Surrogate-model predictions

| Compound | Theory | Separation work [J/m²] |
|---|---|---|
| tetragonal CuInSe2 (101) grown on tetragonal CuAlSe2 (101) | ML-r2SCAN+rVV10 | 0.94 |
| orthorhombic Bi2SiO5 (100) grown on monoclinic BiO2 (100) | ML-r2SCAN+rVV10 | 1.07 |
| hexagonal TaB2 (10-11) grown on hexagonal YCu5 (0001) | ML-r2SCAN+rVV10 | 3.29 |
| P4bm Ba2TiSi2O8(100) on I-42d AgGaS2(110) | ML-r2SCAN+rVV10 | 0.68 |